Estimated by a model fitted to DFT

{"compound": "F-43m GaP(110) on Pnma GdScO3(100)", "method": "ML-estimated r²SCAN+rVV10", "interface separation energy [J/m²]": 1.52}
{"compound": "C2/m Ni3Sn4(100) on top of Pm-3m PrB6(111)", "method": "ML-estimated r²SCAN+rVV10", "interface separation energy [J/m²]": 2.13}
{"compound": "Fm-3m PtSn2(110) on top of Pm-3m YbHg(100)", "method": "ML-estimated r²SCAN+rVV10", "interface separation energy [J/m²]": 2.21}
{"compound": "Pnnm RuSb2(101) on top of Pnma BaBr2(100)", "method": "ML-estimated r²SCAN+rVV10", "interface separation energy [J/m²]": 0.56}
{"compound": "P-3m1 SrMg2Sb2(0001) on top of F-43m CdS(110)", "method": "ML-estimated r²SCAN+rVV10", "interface separation energy [J/m²]": 0.84}
{"compound": "P4/nmm ZrSiSe(001) on top of Fm-3m HfC(100)", "method": "ML-estimated r²SCAN+rVV10", "interface separation energy [J/m²]": 0.63}
{"compound": "P6/mmm CoSn(0001) on top of F-43m AgI(111)B", "method": "ML-estimated r²SCAN+rVV10", "remark": "this method failed a lab check: work of separation", "interface separation energy [J/m²]": 1.26}
{"compound": "Pm-3m MgAu(110) on R-3 BaSnF6(11-20)", "method": "ML-estimated r²SCAN+rVV10", "remark": "this method failed a lab check: work of separation", "interface separation energy [J/m²]": 0.64}
{"compound": "P4/mmm CoPt(100) on top of F-43m CdTe(100)", "method": "ML-estimated r²SCAN+rVV10", "remark": "this method failed a lab check: work of separation", "interface separation energy [J/m²]": 1.63}
{"compound": "Y(0001) on Al-ended AlB2(0001) (aluminium diboride structure)", "method": "ML-estimated r²SCAN+rVV10", "remark": "this method has passed no lab check, and failed one on pairs that react", "work of interfacial separation per unit area [J/m²]": 2.84}
{"compound": "P42/mnm CrO2(110) on top of I4/mmm Sm2O2Te(101)", "method": "ML-estimated r²SCAN+rVV10", "remark": "this method failed a lab check: work of separation", "interface separation energy [J/m²]": 1.52}
{"compound": "Al(001) on LaAlO3(10−10) (rhombohedral perovskite structure)", "method": "ML-estimated r²SCAN+rVV10", "remark": "this method failed a lab check: a work of adhesion's change between two substrates", "work of interfacial separation per unit area [J/m²]": 1.01}
{"compound": "P213 RhSi(111) on top of P-3m1 SiTe2(10-10)", "method": "ML-estimated r²SCAN+rVV10", "interface separation energy [J/m²]": 2.36}
{"compound": "Fm-3m Co(100) on top of C2/m Sr2Ru3O10(10-1)", "method": "ML-estimated r²SCAN+rVV10", "interface separation energy [J/m²]": 3.15}
{"compound": "K(110)/TiO2-terminated BaTiO3(001) (cubic perovskite type) interface", "method": "ML-estimated r²SCAN+rVV10", "remark": "this method failed a lab check: a work of adhesion's change between two substrates", "work of interfacial separation per unit area [J/m²]": 1.3}
{"compound": "I41/amd WB(112) on top of F-43m GaN(100)", "method": "ML-estimated r²SCAN+rVV10", "remark": "this method failed a lab check: work of separation", "interface separation energy [J/m²]": 4.69}